The following values are all machine-learning estimates of the named functional's results, rather than calculations or measurements. Some random noise has been added.

With the surrogate DFT-r2SCAN functional, the dopant segregation energy (best interface site relative to the semiconductor interior, negative if the interface is preferred) for the HfRh (relaxed from COD 1522742)/Si(001) interface with one nitrogen atom in an interstitial position (remark: an idealized interface) works out to about -2.4 eV.
The entry for one carbon atom in an interstitial position located at the Si(001)/YRh₂ boundary (remark: an idealized interface) records the surrogate DFT-r2SCAN interface segregation energy as -2.7 eV.
Turning to an extra chromium atom between lattice sites at the Mo/Si(111) interface (remark: an idealized interface), the surrogate DFT-r2SCAN segregation energy (dopant energy at the best interface site minus that inside the semiconductor) amounts to -2.16 eV.
Using surrogate r²SCAN+rVV10, we find that the work of separation (relaxed, with the impurity staying on whichever surface gives the lower energy) for the interface between Ta(110) and LiYF₄(101) containing 0.92 ML of nitrogen (remark: this method failed a lab check: a work of adhesion's change between two substrates) is about 0.9 J m⁻².
With surrogate DFT-r2SCAN, the segregation energy (dopant energy at the best interface site minus that inside the semiconductor) for one sodium atom in an interstitial position at an interface site in the Ca₅Ge₃ (relaxed from COD 1525750)/Si(110) stack (remark: an idealized interface) is -0.8 eV.
Within the surrogate r²SCAN+rVV10 approximation, the relaxed work of separation (impurity left on the energetically preferred surface) for the In(101)/NaF(001) boundary decorated with fluorine at 11.3 atoms per nm² (remark: this method failed a lab check: a work of adhesion's change between two substrates) takes the value 0.7 J m⁻².
Surrogate DFT-HSE06 pair binding energy (neutral defects, energy cost of separating the pair) for a ruthenium interstitial next to a titanium interstitial (Ru_{i}–Ti_{i}) in sinoite (disilicon dinitride oxide): 2.6 eV.
For the defect in α-germanium made by adding an interstitial tungsten atom to a single CV defect, we find the surrogate DFT-HSE06 trapping energy (energy released when the neutral cluster binds one more neutral interstitial) to be 4.9 eV.
The short answer is that the surrogate DFT-r2SCAN relaxed separation work for Sr(111) on W₂B(101) with 7.4e14 atoms/cm² of oxygen trapped beneath the film (remark: not checked against measurements) is 1.2 J m⁻².
In the surrogate r²SCAN+rVV10 description of NbC(110) covered first with nitrogen at 3/4 monolayer coverage and then with Au(111) (remark: this method has passed no lab check, and failed one on pairs that react), the impurity-modified work of separation is 0.3 J m⁻².
If surrogate DFT-r2SCAN is used for Pd(001)/PdCoO₂(011̄2) with 4.4 oxygen atoms per square nanometre between film and substrate (remark: not checked against measurements), the resulting work of separation after relaxation is 1.4 J m⁻².
For a system consisting of an extra gold atom between lattice sites at the Si(001) face beneath a layer of CaO (remark: an idealized interface; a learned potential made the glass), the surrogate DFT-r2SCAN interfacial segregation energy is -1.53 eV.
Applied to the Cl_i–In_Si center in sinoite (Si2N2O), surrogate DFT-HSE06 gives the E_bind (neutral pair from neutral constituents, positive means attraction) as 1.67 eV.
The surrogate DFT-r2SCAN data give the work of separation (relaxed, with the impurity staying on whichever surface gives the lower energy) for Ir(111) on KCl(001) with carbon at a coverage of 0.67 ML where the two meet (remark: not checked against measurements) as 0.1 J m⁻².
[surrogate DFT-r2SCAN] The work of separation (relaxed separated slabs minus the joined interface, per unit area, with the impurity on its preferred side) for the Sb(0001)-on-C-terminated W₂C(110) interface carrying 3.3 atoms/nm² of hydrogen (remark: not checked against measurements) is 0.7 J m⁻².
Surrogate DFT-HSE06 | Hf on Ge's site next to Ta on Si's site in zinc-blende SiGe (F-43m, an ordered alloy) | pairing energy (energy released on pairing) for neutral pair from neutral constituents | 2.85 eV
Turning to a layer of CuAu(101) on a substrate of tetragonal zirconia-structured ZrO₂(001) with 0.45 ML of oxygen sandwiched between them (remark: not checked against measurements), the surrogate DFT-r2SCAN impurity-modified work of separation amounts to 0.8 J m⁻².
